Estimates for ideal, clean interfaces

We ran ML-predicted r2SCAN+rVV10 on the cubic Nb₃Al₂C(100)/orthorhombic Rb₂PtS₂(001) interface (remark: this method failed a lab check: work of separation) and found that its ideal work of separation is 1.3 J m-2.

We ran ML-predicted r2SCAN+rVV10 on the zircon-type CaCrO₄(101)/zinc-blende ZnTe(110) interface and found that its ideal work of separation is 0.29 J m-2.

When Pnma SrRuO3(010) on Pnma Sr2Sn(001) is calculated with ML-predicted r2SCAN+rVV10 (remark: this method failed a lab check: work of separation), the ideal work of separation is 2.85 J m-2.

When the cubic CdF₂(110)/cubic BN(110) interface is calculated with ML-predicted r2SCAN+rVV10, the ideal work of separation is 0.96 J m-2.

We ran ML-predicted r2SCAN+rVV10 on the fcc Au(110)/bcc V(110) interface and found that its ideal work of separation is 3.97 J m-2.

We ran ML-predicted r2SCAN+rVV10 on the pyrochlore Bi₂Ru₂O₇(111)/tetragonal MoO₂(100) interface and found that its ideal work of separation is 1.05 J m-2.

We ran ML-predicted r2SCAN+rVV10 on the tetragonal HfO₂(001)/L-Mg₂NF(001) interface and found that its ideal work of separation is 0.92 J m-2.

When the rhombohedral B₁₃C₂(011̄2)/hexagonal AlN(112̄0) interface is calculated with ML-predicted r2SCAN+rVV10 (remark: this method failed a lab check: work of separation), the ideal work of separation is 3.26 J m-2.

When R-3m LiRhO2(10-14) on Pnnm FeSe2(101) is calculated with ML-predicted r2SCAN+rVV10, the ideal work of separation is 1.37 J m-2.

We ran ML-predicted r2SCAN+rVV10 on the A15 Nb₃Au(110)/monoclinic Pd₇Se₂(101̄) interface and found that its ideal work of separation is 4.47 J m-2.

When the Ga(010)–SrMoO₄(001) (scheelite type) interface is calculated with ML-predicted r2SCAN+rVV10 (remark: this method failed a lab check: a work of adhesion's change between two substrates), the ideal work of separation is 0.33 J m-2.

We ran ML-predicted r2SCAN+rVV10 on the α2-Ti₃Al(101̄0)/hexagonal C(0001) interface and found that its ideal work of separation is 1.44 J m-2.

When the hexagonal AlB₂(0001)/antifluorite Ir₂P(111) interface is calculated with ML-predicted r2SCAN+rVV10, the ideal work of separation is 4.22 J m-2.

When Fm-3m Au(111) on I4/mcm Nb5Si3(100) is calculated with ML-predicted r2SCAN+rVV10, the ideal work of separation is 3.44 J m-2.

We ran ML-predicted r2SCAN+rVV10 on the hexagonal Hf(0001)/anti-ThCr2Si2-type La₂BiO₂(103) interface and found that its ideal work of separation is 2.3 J m-2.

When the hexagonal Be(101̄1)/tetragonal ZnSnP₂(110) interface is calculated with ML-predicted r2SCAN+rVV10 (remark: this method failed a lab check: work of separation), the ideal work of separation is 1.66 J m-2.

We ran ML-predicted r2SCAN+rVV10 on the stannite Ag₂ZnSnS₄(103)/tetragonal CuInSe₂(101) interface and found that its ideal work of separation is 0.68 J m-2.

We ran ML-predicted r2SCAN+rVV10 on the cubic YNiBi(110)/rock-salt CdO(100) interface and found that its ideal work of separation is 1.68 J m-2.

When the cubic RbF(100)/P-AuBr(001) interface is calculated with ML-predicted r2SCAN+rVV10, the ideal work of separation is 0.16 J m-2.

When the cubic TmAu(110)/hexagonal Ti(101̄0) interface is calculated with ML-predicted r2SCAN+rVV10, the ideal work of separation is 3 J m-2.

We ran ML-predicted r2SCAN+rVV10 on the body-centered tetragonal In(110)/cubic Si(111) interface (remark: this method failed a lab check: work of separation) and found that its ideal work of separation is 1.85 J m-2.

When the monoclinic TaAs₂(101̄)/hexagonal CdS(101̄0) interface is calculated with ML-predicted r2SCAN+rVV10 (remark: this method failed a lab check: work of separation), the ideal work of separation is 0.6 J m-2.

When the cubic NaCl(110)/cubic Si(110) interface is calculated with ML-predicted r2SCAN+rVV10, the ideal work of separation is 0.63 J m-2.

When I4/mmm Th2N2Te(101) on Fm-3m PbTe(111) is calculated with ML-predicted r2SCAN+rVV10, the ideal work of separation is 0.8 J m-2.